Estimates, from a fitted model

Columns: ML-estimated C44 [gigapascals]; ML-estimated thermal conductivity λ [W/(m K)]; ML-estimated average volume per atom [Å³ per atom]
PPd 48.5, 18, 15.45
Cr0.8Ru0.2 107, 15, 12.53
Au0.1Ag0.9 48.5, 290, 17.00
Tm2Mn3Sn2Ge3O16 55, 2.6, 12.59
Ru0.7Os0.3 214, 100, 13.71
NiBrF 10.2, 4.4, 17.64
hexagonal KNiBr3 (P63/mmc) 5.1, 1.0, 27.5
CaNi2B2Pt 76, 33, 12.28
Ba0.05Sn0.95Te 15.9, 2.2, 32.2
SnTe2 17.1, 1.7, 31.5
KGaS2 14.9, 2.8, 24.9
Cs2ZrF4Br2 8.9, 0.9, 25.7
Cs0.94Li0.06F 7.5, 0.63, 26.3
Mo3Sb6.3Te0.7 69, 3.7, 22.3
Ca0.8Sr0.2VO2.93 103, 2.4, 10.96
GdNiAsO 41.8, 4.0, 15.88
Cs3ZnGaF8 14.0, 1.0, 18.64
Rb3NaCr2O8 13.9, 1.5, 17.32
LuSi3 67, 24, 16.70
Ti2H2S5 17.8, 2.1, 18.19
Rb3Ca3Ni2Sb4F33 17.4, 1.3, 15.73
cubic Nb0.73Mo0.27 (Im-3m) 34.5, 63, 17.24
Fe0.8Mn0.2 129, 28, 12.05
hexagonal Zr0.92Te0.08I3.23 (P63/mcm) 7.3, 0.65, 40.2
Fe0.9Ni0.1 110, 54, 11.92
RuNbV 88, 23, 15.00
CsC3 2.86, 4.9, 24.5
RbBr0.1Cl0.9 4.89, 1.9, 36.3
TlBF6 12.4, 1.8, 13.74
KCoWO4 22.5, 2.3, 15.46
Ir0.82Pb0.18O2 80, 22, 11.50
Ti0.14V0.86 43.2, 18, 14.26